Estimated by a model fitted to DFT

Rh (111) in contact with HfSi (111)
functional: surrogate r²SCAN+rVV10
remark: this method has passed no lab check, and failed one on pairs that react
work of separation: 4.71 J/m²

MAX-phase Ti$_{2}$GaN (0001)/NaCl-type ThGe (100)
functional: surrogate r²SCAN+rVV10
work of separation: 3.1 J/m²

trigonal SnS$_{2}$ (0001)/rhombohedral CsICl$_{2}$ (01-12)
functional: surrogate r²SCAN+rVV10
work of separation: 0.15 J/m²

Im-3m Ta(100) on Pm-3m TiIr3(110)
functional: surrogate r²SCAN+rVV10
work of separation: 6.01 J/m²

P42/mnm CrO2(110) on F-43m CuI(100)
functional: surrogate r²SCAN+rVV10
remark: this method failed a lab check: work of separation
work of separation: 0.69 J/m²

TiAl (101) in contact with LiF (001)
functional: surrogate r²SCAN+rVV10
remark: this method failed a lab check: a work of adhesion's change between two substrates
work of separation: 0.36 J/m²

Fm-3m ThP(100) on Pmna PdP2O6(010)
functional: surrogate r²SCAN+rVV10
remark: this method failed a lab check: work of separation
work of separation: 1.53 J/m²

tetragonal ZrH$_{2}$ (112)/fluorite CaF$_{2}$ (111)
functional: surrogate r²SCAN+rVV10
remark: this method failed a lab check: work of separation
work of separation: 1.15 J/m²

tetragonal TiAl (101)/orthorhombic Pd$_{2}$B (101)
functional: surrogate r²SCAN+rVV10
work of separation: 4.09 J/m²

CsCl-type YbPd (110)/orthorhombic Ba$_{2}$ZnAs$_{2}$ (010)
functional: surrogate r²SCAN+rVV10
remark: this method failed a lab check: work of separation
work of separation: 1.02 J/m²

fcc Al (111)/cubic RbCl (100)
functional: surrogate r²SCAN+rVV10
remark: this method failed a lab check: work of separation
work of separation: 0.27 J/m²

cubic ZrN (100)/CrB-type TaB (111)
functional: surrogate r²SCAN+rVV10
work of separation: 2.89 J/m²

cubic HfO$_{2}$ (111)/hexagonal AlN (0001)A
functional: surrogate r²SCAN+rVV10
work of separation: 2.99 J/m²

trigonal Ho$_{2}$O$_{2}$Se (01-11)/trigonal SrMg$_{2}$N$_{2}$ (0001)
functional: surrogate r²SCAN+rVV10
work of separation: 0.91 J/m²

F-43m ThNiSn(110) on Pbcn AlTaO4(010)
functional: surrogate r²SCAN+rVV10
work of separation: 1.4 J/m²

trigonal Ti$_{3}$O (10-10)/hexagonal TaB$_{2}$ (0001)
functional: surrogate r²SCAN+rVV10
work of separation: 4.59 J/m²

cubic PdCu$_{3}$ (100)/orthorhombic La$_{3}$TaO$_{7}$ (001)
functional: surrogate r²SCAN+rVV10
remark: this method failed a lab check: work of separation
work of separation: 1.13 J/m²

tetragonal FePt (100)/monoclinic NdCuS$_{2}$ (001)
functional: surrogate r²SCAN+rVV10
remark: this method failed a lab check: work of separation
work of separation: 2.04 J/m²

hcp Tl (0001)/bcc Na (111)
functional: surrogate r²SCAN+rVV10
work of separation: 0.72 J/m²

hexagonal Re (0001)/rhombohedral Bi (01-12)
functional: surrogate r²SCAN+rVV10
work of separation: 2.45 J/m²

orthorhombic TiGe$_{2}$ (001)/cubic CsBr (100)
functional: surrogate r²SCAN+rVV10
remark: this method failed a lab check: work of separation
work of separation: 0.43 J/m²

P63/mmc Co(0001) on Fm-3m Rb2Te(111)
functional: surrogate r²SCAN+rVV10
remark: this method failed a lab check: work of separation
work of separation: 0.37 J/m²

cubic HoTl (100)/C15 YRh$_{2}$ (111)
functional: surrogate r²SCAN+rVV10
work of separation: 3.5 J/m²

hexagonal ZnS (0001)A [4H polytype]/cubic BaF$_{2}$ (111)
functional: surrogate r²SCAN+rVV10
work of separation: 0.55 J/m²